{"compound": "Cs3Tl3CaBr8", "space_group": "R-3m", "method": "ML-r²SCAN+rVV10", "energy offset between the first and second valence bands [eV]": 0.022}
{"compound": "Li3Mn10Ga3Au2S18", "space_group": "P-1, No. 2", "method": "ML-DFT (r2SCAN)", "energy offset between the first and second valence bands [eV]": 0.021}
{"compound": "AgGd2S3F", "space_group": "P21/m, No. 11", "method": "ML-DFT (r2SCAN)", "energy offset between the first and second valence bands [eV]": 0.181}
{"compound": "Ba2InPaP4", "space_group": "P2/m", "method": "ML-r²SCAN+rVV10", "energy offset between the first and second valence bands [eV]": 0.192}
{"compound": "cesium sodium chromium sulfide (CsNaCrS4)", "space_group": "P21/m, No. 11", "method": "ML-r²SCAN+rVV10", "energy offset between the first and second valence bands [eV]": 0.035}
{"compound": "Ba6BiSb2At3", "space_group": "C2/m, No. 12", "method": "ML-r²SCAN+rVV10", "energy offset between the first and second valence bands [eV]": 0.004}
{"compound": "C9H12P8", "space_group": "P-1, No. 2", "method": "ML-r²SCAN+rVV10", "energy offset between the first and second valence bands [eV]": 0.016}
{"compound": "rubidium strontium iridium hydride (RbSrIrH6)", "space_group": "F-43m, No. 216", "method": "ML-DFT (r2SCAN)", "energy offset between the first and second valence bands [eV]": 0.000}
{"compound": "YSiO2N", "space_group": "C2/c, No. 15", "method": "ML-r²SCAN+rVV10", "energy offset between the first and second valence bands [eV]": 0.040}
{"compound": "CaMgSiS4", "space_group": "Pnma, No. 62", "method": "ML-r²SCAN+rVV10", "energy offset between the first and second valence bands [eV]": 0.004}
{"compound": "K2CdBr2F2", "space_group": "I4/mmm, No. 139", "method": "ML-r²SCAN+rVV10", "energy offset between the first and second valence bands [eV]": 0.011}
{"compound": "potassium palladium sulfide (K2Pd3S4)", "space_group": "Fddd, No. 70", "method": "ML-r²SCAN+rVV10", "energy offset between the first and second valence bands [eV]": 0.004}
{"compound": "lead terbium telluride (PbTb2Te4)", "space_group": "P2/m, No. 10", "method": "ML-r²SCAN+rVV10", "energy offset between the first and second valence bands [eV]": 0.218}
{"compound": "cesium zirconium oxide (Cs2ZrO3)", "space_group": "Pnma, No. 62", "method": "ML-DFT (r2SCAN)", "energy offset between the first and second valence bands [eV]": 0.000}
{"compound": "As2H8C10N", "space_group": "P1, No. 1", "method": "ML-r²SCAN+rVV10", "energy offset between the first and second valence bands [eV]": 0.307}
{"compound": "calcium aluminum zinc sulfide (CaAl4ZnS8)", "space_group": "Pmma, No. 51", "method": "ML-DFT (r2SCAN)", "energy offset between the first and second valence bands [eV]": 0.000}